Surrogate-model predictions

manganese arsenide (10-10) (P63/mmc) on yttrium diboride (10-11) (P6/mmm) | ML-r2SCAN+rVV10 | work of separation 2 J/m²